Ca5H4AtNO2 (P21/c, No. 14) / ML-r2SCAN+rVV10 shifted to the HSE06 gap / direct absorption onset at α = 1 μm⁻¹: 3.69 eV
C15H16N2O2 (P-1, No. 2) / ML-r2SCAN+rVV10 shifted to the HSE06 gap / direct absorption onset at α = 1 μm⁻¹: 3.54 eV
Cs2WO3S (C2/m) / ML-r2SCAN shifted to the HSE06 gap / direct absorption onset at α = 1 μm⁻¹: 4.96 eV
Na5Zr2F13 (C2/m, No. 12) / ML-r2SCAN shifted to the HSE06 gap / direct absorption onset at α = 1 μm⁻¹: 8.85 eV
Tl2TeSe2 (Cmc21) / ML-r2SCAN+rVV10 shifted to the HSE06 gap / direct absorption onset at α = 1 μm⁻¹: 1.23 eV
Tl3Sr2USe6 (C2/m, No. 12) / ML-r2SCAN+rVV10 shifted to the HSE06 gap / direct absorption onset at α = 1 μm⁻¹: 1.99 eV
Sr3In2As4 (C2/c) / ML-r2SCAN+rVV10 shifted to the HSE06 gap / direct absorption onset at α = 1 μm⁻¹: 1.48 eV
Y2TiO5 (Pnma, No. 62) / ML-r2SCAN shifted to the HSE06 gap / direct absorption onset at α = 1 μm⁻¹: 5.41 eV
BiNbO4 (bismuth orthoniobate) (C2/m, No. 12) / ML-r2SCAN+U shifted to the HSE06 gap / direct absorption onset at α = 1 μm⁻¹: 4.23 eV
Rb5Ta3Te5As2O30 (Pnma, No. 62) / ML-r2SCAN shifted to the HSE06 gap / direct absorption onset at α = 1 μm⁻¹: 4.43 eV
C4H12N2O13Ca2 (P-1, No. 2) / ML-r2SCAN+rVV10 shifted to the HSE06 gap / direct absorption onset at α = 1 μm⁻¹: 5.30 eV
Na2CeCoO4 (I-42m) / ML-r2SCAN+U shifted to the HSE06 gap / direct absorption onset at α = 1 μm⁻¹: 2.71 eV
Ti5VFe2O14 (Pm, No. 6) / ML-r2SCAN+U shifted to the HSE06 gap / direct absorption onset at α = 1 μm⁻¹: 1.50 eV
PbCd(AcO3)2 (Cmc21, No. 36) / ML-r2SCAN shifted to the HSE06 gap / direct absorption onset at α = 1 μm⁻¹: 2.89 eV
Cd2(AsO4)(OH) (P-1, No. 2) / ML-r2SCAN shifted to the HSE06 gap / direct absorption onset at α = 1 μm⁻¹: 4.14 eV
AsSCl (P21/c, No. 14) / ML-r2SCAN+rVV10 shifted to the HSE06 gap / direct absorption onset at α = 1 μm⁻¹: 3.26 eV